Output of a DFT surrogate (not calculations):

Q: What does ML-r2SCAN+rVV10 with HSE06 band edges give for CsS(101) covered by MgAl2O4(110)?
A: The valence-band offset (MgAl2O4 minus CsS) is -2.6 eV.

Q: What does ML-r2SCAN+rVV10 give for neutral V_Sb in CdGaSbS (R3m, no. 160) (Sb-rich)?
A: The ΔEf is 2.9 eV.

Q: What does ML-DFT (r2SCAN) give for Ca2H3Br (P-3m1, no. 164)?
A: The average electron effective mass is 0.7 m_0.

Q: What does ML-r2SCAN+rVV10 give for Be8Ni10TeSe (Amm2, no. 38)?
A: The B0 is 119 GPa.

Q: What does ML-DFT (r2SCAN) give for the (101) face of hafnium zirconium selenide Hf2ZrSe3 (I4/mmm, no. 139)?
A: The work function φ is 3.7 eV.

Task: estimate the ML-r2SCAN+U result for the magnesium manganese oxide Mg3Mn4O7 (Immm, no. 71) (remark: without LO-TO splitting).
Answer: highest phonon wavenumber at q = 0 (without LO–TO splitting) 552 1/cm

Task: estimate the ML-r2SCAN+rVV10 result for the Mg2Al2S5 bilayer (remark: this method failed a lab check).
Answer: reversible work of separation per unit interface area 0.25 J/m²

Task: estimate the ML-r2SCAN+rVV10 with HSE06 band edges result for Tm2O2S(0001) covered by hexagonal CdS(10-10) (remark: 4f levels left out).
Answer: valence-band offset (CdS minus Tm2O2S) 0.0 eV